At the ML-r²SCAN+rVV10 with HSE06 band edges level, the CuAlS2 (110) [I-42d]/Mg3Nb6O11 (10-10) [P-3m1] heterojunction shows a valence band discontinuity ΔE_v (positive if higher in the film) of -0.9 eV. According to ML-r²SCAN+rVV10 with HSE06 band edges, the SnS (100) [Pnma]/PbTe (100) [Fm-3m] heterojunction has a valence band discontinuity ΔE_v (positive if higher in the film) of 0.0 eV. At the ML-r²SCAN+rVV10 with HSE06 band edges level, Pnma MgB4(100) on I4/m Ba2CaWO6(110) shows a valence band discontinuity ΔE_v (positive if higher in the film) of 4.3 eV. According to ML-r²SCAN+rVV10 with HSE06 band edges, Fm-3m CaO(100) on F-43m AlAs(111)A has a valence band discontinuity ΔE_v (positive if higher in the film) of -3.1 eV. According to ML-r²SCAN+rVV10 with HSE06 band edges, the Ba3P2O8 (0001) [R-3m]/Ge4As2Te7 (0001) [R-3m] heterojunction has a valence band discontinuity ΔE_v (positive if higher in the film) of -1.3 eV. At the ML-r²SCAN+rVV10 with HSE06 band edges level, the LiZnN (110) [F-43m]/La2Zr2O7 (110) [Fd-3m] heterojunction shows a valence band discontinuity ΔE_v (positive if higher in the film) of 2.6 eV. At the ML-r²SCAN+rVV10 with HSE06 band edges level, the GaAs (100) [F-43m]/Ca2SnO4 (010) [Pbam] heterojunction shows a valence band discontinuity ΔE_v (positive if higher in the film) of 2.9 eV. According to ML-r²SCAN+rVV10 with HSE06 band edges, the Mg2Sn (110) [Fm-3m]/BaSe3 (100) [P-421m] heterojunction has a valence band discontinuity ΔE_v (positive if higher in the film) of 1.4 eV.